Estimated by a model fitted to DFT

compound, space group, system, functional, remark, (+2/+1) CTL above the VBM [eV]
HfZrO4, Pc, "Si on Hf's site next to interstitial F, an ordered alloy", ML-HSE06, shallow levels aren't counted, 0.57